Machine-learning estimates, not calculations

I4/mmm Rb2HgO2(001) on I-43m Li3NbO4(100) by ML-estimated r2SCAN+rVV10 => work of interfacial separation 0.48 J/m2
PtSn2(110) [Fm-3m]/YCo5(11-21) [P6/mmm] by ML-estimated r2SCAN+rVV10 => work of interfacial separation 2.72 J/m2
Cmcm ZrSi2(021) on Pm-3m YbIn(100) by ML-estimated r2SCAN+rVV10 => work of interfacial separation 2.21 J/m2
ErMg(100) [Pm-3m]/AlP(100) [F-43m] by ML-estimated r2SCAN+rVV10 (remark: this method failed a lab check: work of separation) => work of interfacial separation 3.15 J/m2
YB4(100) [P4/mbm]/Y2BiO2(101) [I4/mmm] by ML-estimated r2SCAN+rVV10 => work of interfacial separation 2.5 J/m2
KMgF3(110) [Pm-3m]/BaSiF6(11-20) [R-3m] by ML-estimated r2SCAN+rVV10 => work of interfacial separation 0.46 J/m2
VSi2(0001) with an Ag(001) overlayer by ML-estimated r2SCAN+rVV10 (remark: this method has passed no lab check, and failed one on pairs that react) => work of separation (WoS) 2.13 J/m2
Y3Ge5(010) [Fdd2]/TaN(10-10) [P-6m2] by ML-estimated r2SCAN+rVV10 => work of interfacial separation 1.53 J/m2
P63/mmc AuSn(10-11) on Immm Na2PtO2(011) by ML-estimated r2SCAN+rVV10 (remark: this method failed a lab check: work of separation) => work of interfacial separation 0.84 J/m2
Nb2C(0001) with an Al(001) overlayer by ML-estimated r2SCAN+rVV10 (remark: this method has passed no lab check, and failed one on pairs that react) => work of separation (WoS) 4.3 J/m2
Ta2Si(112) with a Ca(111) overlayer by ML-estimated r2SCAN+rVV10 (remark: this method has passed no lab check, and failed one on pairs that react) => work of separation (WoS) 2.31 J/m2
YH2(111) [Fm-3m]/IrO2(100) [P42/mnm] by ML-estimated r2SCAN+rVV10 => work of interfacial separation 4.28 J/m2